Machine-learning estimates, not calculations

HfO2 [Pca21], Hf interstitial beside Zr at a Hf site by ML-predicted HSE06 -> binding energy (positive if they attract) (Zr_Hf(0) + Hf_i(-2) → Zr_Hf–Hf_i(-2)) 0.44 eV